Machine-learning estimates, not calculations

Compound, Theory, Remark, Work of separation [J/m²]
iridium(111)/Ir3Si(101), ML-r2SCAN+rVV10, -, 5.12
yttrium fluoride (101)/indium monoselenide (0001) (P63/mmc), ML-r2SCAN+rVV10, -, 0.29
Ba3SnO(100)/calcium peroxide (001), ML-r2SCAN+rVV10, this method failed a lab check: work of separation, 2.61
bismuth disulfide (110)/cadmium telluride (110), ML-r2SCAN+rVV10, -, 0.49
I4/mmm WSi2(110) on Cmcm Pd3S(111), ML-r2SCAN+rVV10, -, 3.42
PdCoO2(0001)/zirconium germanate (001), ML-r2SCAN+rVV10, this method failed a lab check: work of separation, 2.15
P-3m1 Ta2C(0001) on P63/mcm Zr5Ge3(0001), ML-r2SCAN+rVV10, -, 4.2
AgLaOS(102)/cubic copper(I) iodide (110), ML-r2SCAN+rVV10, -, 0.57
tantalum ditelluride (20-1)/hexagonal carbon(0001), ML-r2SCAN+rVV10, -, 0.33
Ti3B4(001)/strontium cyanamide (11-20), ML-r2SCAN+rVV10, this method failed a lab check: work of separation, 1.22
F-43m ZnSe(110) on Pnma NdScO3(001), ML-r2SCAN+rVV10, -, 1.23
dititanium nitride (210)/ditantalum boride (001), ML-r2SCAN+rVV10, -, 4.39
c-BN(110)/zinc telluride (110), ML-r2SCAN+rVV10, -, 0.27
HfRu(100)/SmRh(110), ML-r2SCAN+rVV10, -, 3.76
I4/mmm Gd2BiO2(103) on Cmcm NbB(010), ML-r2SCAN+rVV10, -, 2.62
Pnma CaZrO3(100) on F-43m AlAs(110), ML-r2SCAN+rVV10, -, 1.96